formula & space group & method & remark & result \\
\hline
Be$_6$Mn$_{23}$ & P31m & ML-r²SCAN & - & bulk modulus 80 GPa \\
Au$_2$B$_2$KScSe$_6$ & P$\bar{3}$ & ML-HSE & - & energy of formation -0.71 eV/atom \\
GaNd$_2$Sb (010) surface & Cmcm & ML-r²SCAN & - & work function 3.92 eV \\
O$_{48}$RhSi$_{15}$Zn$_{16}$ & P1 & ML-r²SCAN & - & bulk modulus 86 GPa \\
Ge$_3$MnMo$_9$Ni$_4$Zn$_3$ & I4/mmm & ML-r2SCAN, quasi-harmonic to first order & - & mean linear thermal expansion at 300 K by r2SCAN 8.9 10⁻⁶/K \\
TbZn(110)/RuAl$_2$(001) junction & - & ML-r2SCAN+rVV10 & this method failed a lab check & work of separation 2.92 J/m² \\
BaCuNdO$_6$ & P2$_1$/c & ML-r2SCAN+U & - & hole mass 5.9 m_e \\
Ba$_5$O$_{15}$V$_4$ & I2$_1$2$_1$2$_1$ & ML-r²SCAN & - & mean linear thermal expansion at 300 K 15.9 ppm/K \\